Calculated results with some random noise added

| formula | symmetry | system | method | remark | result |
|---|---|---|---|---|---|
| monoclinic HfO2 | P21/c | O vacancy in the first coordination shell of a vacant Hf site | approximate HSE06 | the host may rearrange around v_Hf–v_O(+2); a lower state of v_Hf–v_O(+2) may be missing; the host may rearrange around v_Hf–v_O(+1) | position of the +2/+1 level above the VBM 0.32 eV |
| 4H-SiC | P63mc | C in place of one Si atom paired with Ga on the Si site | approximate HSE06 | - | complex binding energy, C_Si(0) + Ga_Si(0) → C_Si–Ga_Si(0) 0.53 eV |
| Al2O3 | - | interstitially diffusing Hf in charge state +4, θ-phase | approximate HSE06 | The lowest form distorts the whole of the smaller supercell, so paths through it had only the larger one's lighter search; In r2SCAN a form with the displaced host atom further from the guest, or the host further rearranged, lies up to 0.3 eV below the lowest compact form | long-range migration barrier (along [0 1 0]) 2.33 eV |